Crystal & Symmetry & Method & Remark & Result \\
\hline
Ba6TiBi2S7O5 & P1 & ML-r²SCAN+rVV10 & - & shear modulus 18 GPa \\
glassy As43Ag3Te54 & - & ML-r²SCAN+rVV10 & a learned potential made the glass & formation energy 0.1 eV/atom \\
Mg4ZrPPd & P-6m2, No. 187 & ML-r2SCAN & - & plasma frequency 3.6 eV \\
Mg3SSe2 & Immm & ML-r²SCAN+rVV10 & - & formation energy -1.6 eV per atom \\